# Values estimated by a neural network for known or invented materials

## TiAl(101)/rutile-structured SnO$_{2}$(110)
ML-r²SCAN+rVV10 with HSE06 band edges results
electron barrier: -0.51 eV

## Ni(001) on Ga2O3(0001) (corundum structure)
ML-r²SCAN+rVV10 with HSE06 band edges results
electron barrier: 1.57 eV

## Re(0001) on Al2SiO5(101) (andalusite structure)
ML-r²SCAN+rVV10 with HSE06 band edges results
electron barrier: 2.83 eV

## Ni(001) on Y2Si2O7(111) (thortveitite structure)
ML-r²SCAN+rVV10 with HSE06 band edges results
electron barrier: 2.42 eV

## Ti(0001)/monoclinic tungsten trioxide-structured WO$_{3}$(001)
ML-r²SCAN+rVV10 with HSE06 band edges results
electron barrier: 0.05 eV

## CuPd(110)/rock salt-structured LiCl(001)
ML-r²SCAN+rVV10 with HSE06 band edges results
electron barrier: 4.14 eV

## Pt$_{3}$Sn(111)/matlockite-structured BiOCl(001)
ML-r²SCAN+rVV10 with HSE06 band edges results
electron barrier: 0.36 eV

## Pd(111)/bismite-structured Bi$_{2}$O$_{3}$($\bar{1}$01)
ML-r²SCAN+rVV10 with HSE06 band edges results
electron barrier: 1.94 eV